Learned estimates of DFT results for known or invented materials:

Formula, Space group, Functional, Remark, Result
CoZn₁₃/ZnO(0001), -, ML-r2SCAN, -, interface energy E_int 0.88 J m⁻²
Ca2Sc2ZnIrPt2, P3m1, ML-r2SCAN, -, formation energy per atom -0.85 eV/atom
Bi₂Cs₂Pd, Cmcm, ML-r2SCAN+rVV10, -, conduction-band effective mass 0.55 m_e
Al0.25Ga0.75As0.6875P0.3125/In0.3125Al0.6875P on GaAs(001), -, ML-HSE06 + spin-orbit coupling, this method failed a lab check, conduction band step from the first layer to the second layer -0.32 eV